junction between PbTiO3 and KNbO3 (substrate: NdGaO3(001)); an ML model of a dielectric-dependent hybrid + SOC (remark: this method failed a lab check); E_v(first layer) - E_v(second layer) 1.2 eV
junction between β-Al0.75In0.5Ga0.75O3 and β-Ga2O3 (substrate: β-In0.25Ga1.75O3(−201)); an ML model of a dielectric-dependent hybrid + SOC (remark: this method failed a lab check); E_v(first layer) - E_v(second layer) 0.2 eV
β-Al0.25In0.25Ga1.5O3/β-Al0.5In0.5GaO3 on β-Al0.75Ga1.25O3(−201); an ML model of a dielectric-dependent hybrid + SOC (remark: this method failed a lab check); E_v(first layer) - E_v(second layer) -0.3 eV
β-Al0.5In0.5GaO3/β-Al0.25Ga1.75O3 on β-Al0.5Ga1.5O3(010); an ML model of a dielectric-dependent hybrid + SOC (remark: this method failed a lab check); E_v(first layer) - E_v(second layer) 0.2 eV
KTaO3/LaScO3 on BiInO3(001); an ML model of a dielectric-dependent hybrid + SOC (remark: this method failed a lab check); E_v(first layer) - E_v(second layer) 0.1 eV
junction between LaScxY1−xO3 (x = 0.25) and KTaO3 (substrate: NdScO3(001)); an ML model of a dielectric-dependent hybrid + SOC (remark: this method failed a lab check); E_v(first layer) - E_v(second layer) 0.0 eV
SrSn0.5Ti0.5O3/PbHfO3 on SrSnO3(001); an ML model of a dielectric-dependent hybrid + SOC (remark: this method failed a lab check); E_v(first layer) - E_v(second layer) -1.1 eV
junction between BaxCa1−xTiO3 (x = 0.5) and LaScO3 (substrate: AgNbO3(001)); an ML model of a dielectric-dependent hybrid + SOC (remark: this method failed a lab check); E_v(first layer) - E_v(second layer) 0.1 eV
junction between β-(AlxGa1−x)2O3 (x = 0.125) and β-Al0.25In0.5Ga1.25O3 (substrate: β-Al0.25In0.25Ga1.5O3(010)); an ML model of a dielectric-dependent hybrid + SOC (remark: this method failed a lab check); E_v(first layer) - E_v(second layer) -0.1 eV
junction between LaxY1−xScO3 (x = 0.5) and CaxPb1−xZrO3 (x = 0.5) (substrate: Ba0.5Ca0.5HfO3(001)); an ML model of a dielectric-dependent hybrid + SOC (remark: this method failed a lab check); E_v(first layer) - E_v(second layer) -1.0 eV
BaTiO3/LaInO3 on PbZr0.25Sn0.75O3(001); an ML model of a dielectric-dependent hybrid + SOC (remark: this method failed a lab check); E_v(first layer) - E_v(second layer) 0.3 eV
junction between LaAlxLu1−xO3 (x = 0.5) and YGaO3 (substrate: Ba0.5Sr0.5Hf0.25Sn0.75O3(001)); an ML model of a dielectric-dependent hybrid + SOC (remark: this method failed a lab check); E_v(first layer) - E_v(second layer) 0.2 eV
junction between YScO3 and SrTiO3 (substrate: SrTiO3(001)); an ML model of a dielectric-dependent hybrid + SOC (remark: this method failed a lab check); E_v(first layer) - E_v(second layer) -0.3 eV
junction between AgSbO3 and LaAlxSc1−xO3 (x = 0.25) (substrate: NdGaO3(001)); an ML model of a dielectric-dependent hybrid + SOC (remark: this method failed a lab check); E_v(first layer) - E_v(second layer) 0.6 eV
junction between β-Ga2O3 and β-(AlxGa1−x)2O3 (x = 0.125) (substrate: β-Al0.75In0.25GaO3(010)); an ML model of a dielectric-dependent hybrid + SOC (remark: this method failed a lab check); E_v(first layer) - E_v(second layer) 0.0 eV
junction between BaSnxGe1−xO3 (x = 0.5) and LaInO3 (substrate: BaSn0.5Ge0.5O3(001)); an ML model of a dielectric-dependent hybrid + SOC (remark: this method failed a lab check); E_v(first layer) - E_v(second layer) -0.3 eV
junction between LaScxIn1−xO3 (x = 0.5) and LaAlxSc1−xO3 (x = 0.25) (substrate: LaScO3(001)); an ML model of a dielectric-dependent hybrid + SOC (remark: this method failed a lab check); E_v(first layer) - E_v(second layer) 0.0 eV
junction between PbSnO3 and CaZrO3 (substrate: SrTiO3(001)); an ML model of a dielectric-dependent hybrid + SOC (remark: this method failed a lab check); E_v(first layer) - E_v(second layer) 0.9 eV
junction between β-Al0.25In0.5Ga1.25O3 and β-(AlxGa1−x)2O3 (x = 0.375) (substrate: β-Al0.25In0.5Ga1.25O3(−201)); an ML model of a dielectric-dependent hybrid + SOC (remark: this method failed a lab check); E_v(first layer) - E_v(second layer) 0.3 eV
junction between La0.5Y0.5Al0.25Sc0.75O3 and Sr0.5Pb0.5Sn0.5Ti0.5O3 (substrate: PbHf0.75Ti0.25O3(001)); an ML model of a dielectric-dependent hybrid + SOC (remark: this method failed a lab check); E_v(first layer) - E_v(second layer) -0.7 eV
KTa0.25Nb0.75O3/PbTiO3 on Ca0.5Ba0.5TiO3(001); an ML model of a dielectric-dependent hybrid + SOC (remark: this method failed a lab check); E_v(first layer) - E_v(second layer) -1.3 eV
junction between PbSnO3 and AgTaxNb1−xO3 (x = 0.25) (substrate: K0.5Na0.5NbO3(001)); an ML model of a dielectric-dependent hybrid + SOC (remark: this method failed a lab check); E_v(first layer) - E_v(second layer) -0.2 eV
junction between NaTaxSb1−xO3 (x = 0.25) and AgNbO3 (substrate: NaTaO3(001)); an ML model of a dielectric-dependent hybrid + SOC (remark: this method failed a lab check); E_v(first layer) - E_v(second layer) -1.8 eV
junction between β-Al0.25In0.5Ga1.25O3 and β-(AlxGa1−x)2O3 (x = 0.75) (substrate: β-Al1.5In0.25Ga0.25O3(001)); an ML model of a dielectric-dependent hybrid + SOC (remark: this method failed a lab check); E_v(first layer) - E_v(second layer) 0.6 eV